Surrogate-model predictions

| compound | method | remark | result |
|---|---|---|---|
| TaS2 (0001) grown on PaN (111) | ML-r2SCAN+rVV10 | - | work of separation (WoS) 3.2 J/m^2 |
| AuSn (10-11) grown on AuBr (001) | ML-r2SCAN+rVV10 | this method failed a lab check: work of separation | work of separation (WoS) 0.4 J/m^2 |
| Na (110) grown on AuSn (10-10) | ML-r2SCAN+rVV10 | - | work of separation (WoS) 1.4 J/m^2 |
| Nb (110) on top of Ti-terminated aluminium diboride-type TiB2 (0001) | ML-r2SCAN+rVV10 | this method has passed no lab check, and failed one on pairs that react | interfacial cleavage energy 4.9 J/m^2 |
| TaNi2 (110) grown on ZrSe2 (0001) | ML-r2SCAN+rVV10 | this method failed a lab check: work of separation | work of separation (WoS) 1.3 J/m^2 |
| Sc3InN (100) grown on Rh2S3 (100) | ML-r2SCAN+rVV10 | this method failed a lab check: work of separation | work of separation (WoS) 3.2 J/m^2 |
| Fe3Al (110) grown on ZnSnP2 (101) | ML-r2SCAN+rVV10 | this method failed a lab check: work of separation | work of separation (WoS) 2.3 J/m^2 |
| P6/mmm LaGa2(10-12) on P-4m2 AlInAs2(100) [zincblende (110)] | ML-r2SCAN+rVV10 | this method failed a lab check: work of separation | work of separation (WoS) 1.6 J/m^2 |
| AuZn (111) grown on CdF2 (111) | ML-r2SCAN+rVV10 | this method failed a lab check: work of separation | work of separation (WoS) 0.8 J/m^2 |
| I4/mcm Ta2Si(101) on P-421m BaTe3(101) | ML-r2SCAN+rVV10 | this method failed a lab check: work of separation | work of separation (WoS) 2 J/m^2 |
| PtSi (011) grown on Sb2Te (0001) | ML-r2SCAN+rVV10 | - | work of separation (WoS) 0.8 J/m^2 |
| R-3m Bi(0001) on Pm-3m HoHg(111) | ML-r2SCAN+rVV10 | - | work of separation (WoS) 1.8 J/m^2 |